Machine-learning estimates, not calculations

Q: What does ML-estimated HSE06 give for Ba in interstitial configuration carrying total charge +2 in BeO (wurtzite)?
A: The energy barrier for diffusion (excluding formation) is 1.71 eV.

Task: estimate the ML-estimated r2SCAN result for the +3 state of interstitial Au atoms in Al2O3 in R-3c (corundum).
Answer: long-range migration barrier 2.69 eV

Q: What does surrogate HSE06 give for a complex of substitutional In on the Hf sublattice and a missing Hf atom in monoclinic HfO2 (remark: shallow levels aren't counted)?
A: The energy of the +1/0 transition below the conduction band bottom is 5.03 eV.

Task: estimate the surrogate HSE06 result for a complex of the H_i defect and the Cu_i defect at nearest-neighbour separation in 4H-SiC in P63mc.
Answer: binding energy evaluated at mid-gap 0.79 eV

Q: What does surrogate HSE06 give for the nearest-neighbour pair of one Mg atom in place of a host Ga atom and a single Hf atom replacing Ga in wurtzite GaN?
A: The binding energy evaluated at mid-gap is 0.54 eV.

Q: What does ML-predicted HSE06 give for W on the Ti sublattice directly beside Sc occupying one Ti site in anatase TiO2 in I41/amd (remark: shallow levels aren't counted)?
A: The +1/0 level, VBM-referenced is 3.29 eV.

Task: estimate the ML-HSE06 result for the first-neighbour pair formed by Sr at a site normally held by Si and the Li-on-Si substitution in α-quartz SiO2.
Answer: binding energy evaluated at mid-gap 1.44 eV

Task: estimate the ML-HSE06 result for Se on Si's site next to interstitial Na in diamond cubic Si in Fd-3m.
Answer: binding energy at E_F = the conduction band's bottom 0.57 eV

Task: estimate the ML-estimated HSE06 result for a single Mg atom replacing W paired with the W monovacancy at nearest-neighbour distance in 2H-WS2 (remark: shallow levels aren't counted).
Answer: ε(-2/-3) referenced to the valence band edge 1.25 eV

Task: estimate the ML-estimated HSE06 result for one Mn atom in place of a host In atom with substitutional In on the Ga site as its nearest neighbour in crystalline InGaZnO4, with Ga and Zn ordered in rows.
Answer: binding energy associated with In_Ga(0) + Mn_In(+2) → In_Ga–Mn_In(+2) 0.04 eV

Q: What does ML-estimated HSE06 give for a single Hf atom replacing Zr adjacent to one Cl atom in place of a host O atom in monoclinic ZrO2 in P21/c?
A: The binding energy (attraction positive) for Cl_O(+1) + Hf_Zr(0) → Cl_O–Hf_Zr(+1) is 0 eV.

Task: estimate the ML-HSE06 result for substitutional P on the N sublattice beside Ca on the B site in bulk hexagonal BN (remark: shallow levels aren't counted).
Answer: 0/-1 charge-state transition energy above the VBM 3.2 eV

Q: What does ML-estimated HSE06 give for substitutional iron on the molybdenum sublattice paired with rhenium on the molybdenum site in 2H-MoS2?
A: The binding energy (positive if they attract) (Fe_Mo(0) + Re_Mo(0) → Fe_Mo–Re_Mo(0)) is -0.08 eV.

Task: estimate the ML-predicted HSE06 result for a complex of Be replacing a Cd atom and Mo substituting for Cd in sphalerite-type CdTe.
Answer: binding energy when E_F lies at the valence band's top 0.06 eV

Task: estimate the surrogate r2SCAN result for bromine migration by the interstitial mechanism in La2O3 in P-3m1 (hexagonal, charge -1).
Answer: migration barrier 1 eV

Q: What does ML-HSE06 give for Al on Zn's site next to interstitial Cl in wurtzite ZnO?
A: The equilibrium binding energy at the valence band's top is -0.62 eV.

Q: What does ML-HSE06 give for P occupying one Ge site paired with C at an interstitial site at nearest-neighbour distance in SiGe, ordered as zinc blende (the real alloy is random) (remark: shallow levels aren't counted)?
A: The transition level below conduction band (+1/0) is 0.66 eV.

Task: estimate the ML-predicted HSE06 result for a Sc_Zn substitution paired with tungsten substituting for zinc in zinc-blende ZnS.
Answer: pair binding energy at total charge -1 0.91 eV

Q: What does ML-estimated r2SCAN give for Hf_int carrying total charge +1 in CaF2 in Fm-3m (fluorite-type)?
A: The migration barrier is 1.92 eV.

Task: estimate the ML-predicted HSE06 result for a nearest-neighbor pair of tungsten on the silicon site and substitutional oxygen on the nitrogen sublattice in Si2N2O in Cmc21.
Answer: neutral complex dissociation energy 1.8 eV

Task: estimate the surrogate HSE06 result for the Na_i-O_i complex in zinc-blende GaSb.
Answer: pair binding energy at total charge +1 0.25 eV

Q: What does surrogate HSE06 give for substitutional Cu on the Y sublattice paired with Mn on the Y site in bixbyite Y2O3?
A: The fixed-charge binding energy (q = +2) is 0.67 eV.

Q: What does surrogate HSE06 give for the nearest-neighbour configuration of Sn at a site normally held by Si and substitutional Zr on the Si site in beta-Si3N4?
A: The association energy for Sn_Si(0) + Zr_Si(0) + h⁺ → Sn_Si–Zr_Si(+1) is -0.09 eV.

Task: estimate the surrogate HSE06 result for one Sb atom in place of a host Al atom as a nearest neighbour of substitutional S on the N site in wurtzite AlN (remark: shallow levels aren't counted).
Answer: 0/-1 ionization level above the VBM 4.8 eV

Task: estimate the ML-HSE06 result for an extra, interstitial C atom next to interstitial H in zinc-blende GaAs (remark: shallow levels aren't counted).
Answer: energy of the +1/0 transition above the valence band top 0.6 eV

Q: What does estimated HSE06 give for a single S atom replacing Ge adjacent to the Te-on-Ge substitution in diamond-cubic Ge (remark: shallow levels aren't counted)?
A: The +2/0 level, VBM-referenced is 0.65 eV.

Task: estimate the ML-HSE06 result for the Sr-on-Si substitution and N substituting for O side by side in hafnon (HfSiO4).
Answer: binding energy for N_O(-1) + Sr_Si(-2) → N_O–Sr_Si(-3) -1.45 eV

Q: What does ML-HSE06 give for the In_Zr substitutional defect and Li on the Zr sublattice on neighbouring sites in Hf0.5Zr0.5O2 in hafnia's polar orthorhombic form, with Hf and Zr in alternate (001) planes?
A: The E_B (neutral) is 1.02 eV.

Task: estimate the estimated r2SCAN result for Ta migration by the interstitial mechanism in LaAlO3 in R-3c (rhombohedral, charge +2).
Answer: migration energy 2.01 eV

Task: estimate the estimated HSE06 result for an interstitial Ni atom directly beside the As-on-Zr substitution in zircon, ZrSiO4.
Answer: binding energy with pair and constituents neutral 1.92 eV

Q: What does ML-estimated HSE06 give for the V_O-Ni_i complex in bixbyite In2O3?
A: The energy lowering upon pairing, v_O(+2) + Ni_i(0) → v_O–Ni_i(+2) is 0.6 eV.

Q: What does estimated r2SCAN give for F substituting P and migrating via a P vacancy [+1] in GaP in F-43m (zinc-blende)?
A: The long-range migration barrier is 2.61 eV.